| Formula | Symmetry | Case | Theory | Remark | Result |
|---|---|---|---|---|---|
| β-Al1.25In0.5Ga0.25O3/β-(Al0.375Ga0.625)2O3 heterostructure, (010) orientation, at the in-plane lattice constant of β-Al0.25Ga1.75O3 | - | - | an ML model of a dielectric-dependent hybrid + SOC | this method failed a lab check | valence band offset (first layer relative to the second layer) -0.15 eV |
| Hf2Ge3 | No. 12 | - | ML-r2SCAN+rVV10 | - | ħω_p 3.44 eV |
| Rb8Ge4In4O3S13I4 | No. 1 | - | ML-HSE06 | - | estimated Eg 3.38 eV |
| Zr2TaRe3 | P3121 | neutral Zr vacancy, Zr-rich | ML-r2SCAN | - | formation enthalpy 4.78 eV |
| YbPt | No. 51 | - | ML-PBEsol + SOC | - | ρ(300 K) 17.5 uOhm cm |
| amorphous Zr58Ge34La8 oxide | - | - | ML-r2SCAN | a learned potential made the glass | zero-frequency dielectric constant 17.2 |
| BiO(NO3) | P21/m | - | ML-r2SCANh | without LO-TO splitting | ω_max(Γ) 1578 cm^-1 |
| MoRuRhPt | No. 176 | - | ML-r2SCAN | - | incompressibility 308 GPa |